# Output of a DFT surrogate for possibly hypothetical materials

monoclinic Li19Zr9CN17 [Cm, #8] by ML-r2SCAN => CBM effective mass 0.92 m₀
rhombohedral Be4Zn4Te6SO (11-20) [R3m, #160], from the bulk band edges by ML-r2SCAN => ionization potential 5.12 eV